Rough figures, taken from calculations and perturbed at random.

The transition level above valence band (-1/-2) for a pair made of a B-on-N antisite defect and a missing N atom in h-BN (P6_3/mmc) (remark: B_N–v_N(-1) has rearranged away from the named sites; B_N–v_N(-2) has rearranged away from the named sites), according to approximate DFT (r2SCAN), is 4.46 eV.
With exchange and correlation described by approximate DFT (r2SCAN), the transition level above valence band (+1/0) for a pair made of a C-for-B substitution and an O-for-N substitution in cubic BN is about 3.46 eV.
Turning to a Fe-for-Ga substitution in monoclinic Ga2O3, the approximate PBE0 transition level above valence band (+1/0) amounts to 1.11 eV.
When a pair made of a C-for-O substitution and a Zn-for-Ga substitution in monoclinic Ga2O3 is treated with approximate PBE0, the transition level above valence band (+3/0) is about 3.13 eV.
Within the approximate DFT (r2SCAN) approximation, the transition level above valence band (0/-2) for C on Al's site next to N on O's site in α-Al2O3 (R-3c) takes the value 4.46 eV.
System: Mn on Ga's site next to O on N's site in wurtzite GaN (P63mc); functional: approximate hybrid DFT (HSE06); transition level above valence band (+2/+1): about 0.43 eV.
With approximate PBE0, the transition level above valence band (+2/+1) for Al on Sc's site next to a vacancy of O in cubic Sc2O3 (Ia-3) is 4.15 eV.
As for a pair made of a N-for-O substitution and a Si-for-Hf substitution in hafnium zirconium oxide (HfZrO4) (Pc, ordered mixed crystal) (remark: N_O–Si_Hf(+5) has rearranged away from the named sites; N_O–Si_Hf(+5) may not be converged; N_O–Si_Hf(+4) has rearranged away from the named sites), the transition level above valence band (+5/+4) with approximate PBE0 comes out at 1.07 eV.
The approximate hybrid DFT (HSE06) result for the transition level above valence band (-3/-6) of a pair made of a C-for-Al substitution and a Zn-for-Al substitution in alpha-Al2O3 (remark: C_Al–Zn_Al(-3) has rearranged away from the named sites; the host may rearrange around C_Al–Zn_Al(-3); C_Al–Zn_Al(-6) has rearranged away from the named sites; the host may rearrange around C_Al–Zn_Al(-6); C_Al–Zn_Al(-6) may not be converged) is 6.79 eV.
